Compound; Space group; System; Theory; Remark; Result
trigonal SrBiNpO6 (2-1-12) surface; P-31c; from the bulk band edges; ML-r2SCAN; -; ionization potential 5.95 eV
tetragonal Li6TaNbTe8; P-4m2; Li vacancy defect, under the most favorable growth conditions for the defect; ML-r2SCAN with HSE06 band edges; further charges may be stable; formation energy with Fermi level in mid gap 0.61 eV
CoBO3; Pbca; -; ML-r2SCAN and HSE06; -; static permittivity 7.7
MnCuAu6; C2/m; -; ML-r2SCAN; -; shear modulus 27.8 GPa
InGaAs (50% In)/AlAsSb (31.25% Sb) heterojunction on InAs(001); -; -; ML-HSE06+SOC; this method failed a lab check; hole barrier from the first layer into the second 0.16 eV
Co0.55Fe0.25Hf0.2 amorphous alloy; -; -; ML-r2SCAN; a learned potential made the glass; formation energy -0.05 eV/atom
trigonal Ba3CaGe2O8; P-3m1; -; ML-r2SCAN; -; mean electron mass 0.43 electron masses
orthorhombic Ge2SiS6; Fdd2; -; ML-r2SCAN+rVV10; without LO-TO splitting; top optical phonon 557 cm⁻¹
hexagonal AgH3C5O3S; P63/mmc; -; ML-r2SCAN; -; mean electron mass 2.44 electron masses
monoclinic CaCO3; P21/m; -; ML-HSE06; -; estimated band gap 6.65 eV
cubic AuInCr4S8 (1 0 0) surface; F-43m; from the bulk band edges; ML-r2SCAN+rVV10; -; ionization potential 5.54 eV
rhombohedral Rb3K3ZnF8; R-3m; -; ML-HSE06; -; estimated band gap 6.73 eV
Cr5B4; Pnma; -; ML-r2SCAN; -; shear modulus 207 GPa
cubic SrCl2(111) on a rhombohedral BaSnF6(10-10) substrate; -; -; ML-r2SCAN+rVV10; this method failed a lab check; work of separation 0.44 J/m²
C13H10NO2P; C2; -; ML-PBEsol+U; -; electronic permittivity 2.97
PdSc6S4; Cmcm; -; ML-r2SCAN; -; estimated band gap 0.00 eV